Surrogate-model predictions

| Formula | Symmetry | Case | Theory | Remark | Result |
|---|---|---|---|---|---|
| cubic Y2O3 | Ia-3 | Zn_Y-Li_i pair | ML-estimated HSE06 | - | reaction energy gain for Zn_Y(0) + Li_i(+1) → Zn_Y–Li_i(+1) 0.67 eV |
| ferroelectric orthorhombic HfO2 | - | nearest-neighbor pair of substitutional Te on the O sublattice and C at an O site | ML-estimated HSE06 | - | binding energy of the complex formed via C_O(-2) + Te_O(-2) → C_O–Te_O(-4) 0.12 eV |
| wurtzite GaN | - | Ag on Ga's site next to Ge on Ga's site | estimated HSE06 | shallow levels aren't counted | +1/0 charge-state transition energy above the VBM 0.5 eV |
| bixbyite In2O3 | Ia-3 | complex of the Te_O substitutional defect and Hf on the In sublattice at nearest-neighbour separation | ML-HSE06 | shallow levels aren't counted | ε(+3/+1) − E_V 1.01 eV |
| 4H-SiC | - | arsenic replacing a silicon atom paired with beryllium replacing a carbon atom | ML-HSE06 | shallow levels aren't counted | transition level above valence band (0/-1) 1.07 eV |
| alpha-quartz SiO2 | P3_221, #154 | pair made of vanadium in an interstitial position and Si-site Mg | ML-estimated hybrid DFT (HSE06) | - | pair binding energy for Mg_{Si}[-2] + vanadium_{i}[+1] ⇌ (Mg_{Si}-vanadium_{i})[-1] (> 0 is attractive) 3.01 eV |
| wurtzite AlN | - | single W atom replacing Al directly beside Li occupying one Al site | surrogate HSE06 | shallow levels aren't counted | +2/+1 level, VBM-referenced 0.68 eV |
| tetragonal SrTiO3 | - | diffusing I interstitials with charge +1 | estimated r2SCAN | - | diffusion barrier 1.39 eV |